Estimated by a model fitted to DFT

{"compound": "monoclinic HfO2", "system": "first-neighbour pair formed by C occupying one O site and an extra Co atom between lattice sites", "method": "estimated HSE06", "remark": "shallow levels aren't counted", "+1/0 thermodynamic level (from VBM) [eV]": 2.85}
{"compound": "theta-Al2O3", "system": "substitutional barium on the aluminum sublattice paired with substitutional phosphorus on the aluminum sublattice", "method": "ML-estimated HSE06", "remark": "shallow levels aren't counted", "location of ε(+3/+2) above the valence band edge [eV]": 0.18}